To the reader: each result here is what a machine-learned model estimates the named functional would give, not a calculation or measurement. Some random noise has been added.

The short answer is that the ML-estimated DFT-r2SCAN dopant segregation energy (positive if the dopant prefers the semiconductor interior to every interface site) for a single zirconium interstitial at the junction of AuSn and Si(001) (remark: an idealized interface) is about -2.5 eV.
The work of separation for an interface holding 5.6 nitrogen atoms per square nanometre between Ru(0001) and YVO4(100) (zircon type) (remark: not checked against measurements), according to ML-estimated DFT-r2SCAN, is 0.4 J m⁻².
In this work, the film-substrate work of separation (including relaxation, with the impurity remaining on the surface where it is more stable) for the RuAl(110)-on-In2O3(110) (bixbyite structure) interface carrying 11.0 atoms/nm² of chromium (remark: not checked against measurements) at the ML-estimated DFT-r2SCAN level is about 3.10 J m⁻².
For W(110) bonded to LaAlO3(11-20) (rhombohedral perovskite type) with 6.2 atoms of sulfur per square nanometre in between (remark: not checked against measurements), ML-estimated DFT-r2SCAN gives the interfacial work of separation (both surfaces relaxed, impurity retained by the one that binds it more strongly) as 0.2 J m⁻².
Our ML-estimated DFT-HSE06 estimate of the binding energy (positive if they attract) (between neutral defects) for a nearest-neighbor W_{Si}–Mn_{Si} pair in zinc-blende SiGe (F-43m, #216, long-range-ordered alloy) is about 0.6 eV.
For a vacancy of O next to interstitial Zn in wurtzite BeO (P63mc), the ML-estimated DFT-HSE06 E_bind (neutral defects, > 0 is attractive) is about 3.8 eV.
The short answer is that the ML-estimated DFT-HSE06 E_bind for neutral pair from neutral constituents (positive if bound) for the F-Ga pair (F_O–Ga_Be) in wurtzite BeO (P6_3mc) is 1.05 eV.
Next is an extra lithium atom between lattice sites added to a vacancy whose nearest neighbours include two Sn in diamond cubic Si (Fd-3m), where ML-estimated DFT-HSE06 puts the interstitial trapping energy (energy before capture minus energy after, neutral charge states throughout) at 1.1 eV.
For an overlayer of Os(0001) on C-terminated WC(0001) (tungsten carbide type) with 8.0 chlorine atoms per square nanometre at the buried interface (remark: this method has passed no lab check, and failed one on pairs that react), ML-estimated r2SCAN+rVV10 gives the relaxed interfacial work of separation as about 0.5 J m⁻².
We consider the Cd-Hf pair (Cd_Si–Hf_Ge) in zinc-blende SiGe (F-43m, #216, ordered mixed crystal), for which the ML-estimated DFT-HSE06 E_bind (neutral defects, energy cost of separating the pair) is 0.72 eV.
With exchange and correlation described by ML-estimated DFT-HSE06, the E$_{bind}$ for neutral defects (positive means attraction) for a vacant Mo site paired with a Sr dopant on a Mo site in molybdenite (moly disulfide) (P6$_{3}$/mmc) is 0.97 eV.
ML-estimated r2SCAN+rVV10 predicts the relaxed adhesion energy (work per area to split the interface, minimized over which surface keeps the impurity) for the Cu(001)/TaN-terminated Ta2N(-12-11) (ε-Fe2N type) interface with 0.88 ML of nitrogen (remark: this method has passed no lab check, and failed one on pairs that react) to be 1.08 J m⁻².
